Output of a DFT surrogate for possibly hypothetical materials (not first-principles results)

ML-HSE predicts that a-Te-As-Se (34 at.% As and 16 at.% Se, balance Te) (remark: a learned potential made the glass) has an estimated Eg excluding tail states of 1.45 eV.
ML-r2SCAN+D3 gives a-Se-Sb-Si-S (25 at.% Sb, 7 at.% Si and 2 at.% S, balance Se) (remark: a learned potential made the glass) an estimated Eg excluding tail states of 1.30 eV.
ML-HSE gives amorphous yttrium silicon aluminum oxide (Y0.5Si0.29Al0.21O1.645) (remark: a learned potential made the glass) an estimated bandgap with tail states of 5.50 eV.
ML-r²SCAN predicts that amorphous As81Ta19 oxynitride with 40% N (remark: a learned potential made the glass) has an estimated bandgap with tail states of 2.18 eV.
ML-r²SCAN gives amorphous aluminum silicon yttrium oxide (Al0.43Si0.29Y0.28O1.645) (remark: a learned potential made the glass) an estimated bandgap with tail states of 4.49 eV.
ML-r²SCAN gives amorphous silicon scandium yttrium oxide (Si0.71Sc0.23Y0.06O1.855) (remark: a learned potential made the glass) an estimated bandgap with tail states of 4.44 eV.
ML-r²SCAN predicts that a-Ti25.5Si10.4O48.7N15.4 (remark: a learned potential made the glass) has an estimated bandgap with tail states of 2.07 eV.
ML-r2SCAN+D3 gives a-S-As-Te (20 at.% As and 11 at.% Te, balance S) (remark: a learned potential made the glass) an estimated Eg excluding tail states of 1.75 eV.
ML-r2SCAN+D3 predicts that a-Te-Ga-Si (38 at.% Ga and 15 at.% Si, balance Te) (remark: a learned potential made the glass) has an estimated Eg excluding tail states of 1.40 eV.
ML-r2SCAN+D3 gives a-Se-As-S-Sb-Si (23 at.% As, 18 at.% S, 11 at.% Sb and 6 at.% Si, balance Se) (remark: a learned potential made the glass) an estimated Eg excluding tail states of 1.82 eV.
ML-HSE gives a-Se-Ge (12 at.% Ge, balance Se) (remark: a learned potential made the glass) an estimated Eg excluding tail states of 2.31 eV.
ML-r²SCAN gives amorphous Ta54Ge38La8 oxide (remark: a learned potential made the glass) an estimated bandgap with tail states of 3.82 eV.
ML-HSE gives a-Ge-Sb-Se-Si (30 at.% Sb, 29 at.% Se and 4 at.% Si, balance Ge) (remark: a learned potential made the glass) an estimated Eg excluding tail states of 1.40 eV.
ML-r²SCAN gives amorphous lanthanum aluminum silicon oxide (La0.43Al0.3Si0.27O1.635) (remark: a learned potential made the glass) an estimated bandgap with tail states of 4.37 eV.
ML-HSE predicts that a-Se-S-Ge (36 at.% S and 24 at.% Ge, balance Se) (remark: a learned potential made the glass) has an estimated Eg excluding tail states of 2.70 eV.
ML-HSE predicts that amorphous silicon tantalum yttrium oxide (Si0.46Ta0.27Y0.27O2) (remark: a learned potential made the glass) has an estimated bandgap with tail states of 5.19 eV.